Predictions of a model fitted to DFT (not calculations)

| crystal | symmetry | theory | plasma frequency [eV] |
|---|---|---|---|
| UO2 | P4/nmm | ML-r²SCAN | 0.97 |